{"compound": "Pd5ZnSe", "space_group": "P4/mmm", "method": "ML-r²SCAN", "bulk resistivity at room temperature [micro-ohm cm]": 27.7}
{"compound": "Sr7Tm3Zn3Cd6Sn14", "space_group": "Cm", "method": "ML-r²SCAN", "bulk resistivity at room temperature [micro-ohm cm]": 72}
{"compound": "Mn3Al8Zn3Co5", "space_group": "R-3m", "method": "ML-r²SCAN", "bulk resistivity at room temperature [micro-ohm cm]": 31.3}
{"compound": "Cs2HfN3", "space_group": "P-3m1", "method": "ML-r²SCAN", "bulk resistivity at room temperature [micro-ohm cm]": 78}